# Machine-learning estimates for possibly hypothetical materials (not first-principles results)

We ran ML-r2SCAN on F24 Ra6 Si1 Sr1 Zn3 in Pca21 and found that its modulus of rigidity is 23.1 GPa.
When As12 Ga20 S3 Se9 in C2/m is calculated with ML-G0W0 with spin-orbit coupling, the predicted E_gap is 1.56 eV.
We ran ML-r2SCAN on crystalline HfWN2 on amorphous Al2O3 with 7 O/nm² between them (remark: a learned potential made the glass) and found that its ideal work of separation with unrelaxed surfaces is 3.92 J/m2.
We ran ML-r2SCAN on Ca1 In2 Se6 Te1 (11-1) in C2/m and found that its ionization energy is 5.63 eV.
We ran ML-r2SCAN on amorphous Sb25Ge21Te46S8 (remark: a learned potential made the glass) and found that its static dielectric constant ε0 is 38.9.
We ran ML-r²SCAN+rVV10 on As6 Cd1 Hg1 Mg1 Sn2 in P-1 and found that its bulk modulus B is 46.9 GPa.
When glassy silicon tantalum scandium oxide (Si0.56Ta0.27Sc0.17O2.05) is calculated with ML-HSE06 (remark: a learned potential made the glass), the predicted bandgap with tail states is 5.19 eV.
When Pm on Ca's site in CaCuScS3 in P21/m (in the growth that favours it most) is calculated with ML-r²SCAN+rVV10 with HSE06 band edges (remark: further charges may be stable), the formation energy for EF in the middle of the band gap is 0.17 eV.